- InGa3N4 (I-42m), (102) surface: ML-DFT-r2SCAN γ_surf 1.83 J/m²
- SbAsTe3 (No. 160), (0001) surface plane: ML-r2SCAN+rVV10 γ_surf 0.18 J/m²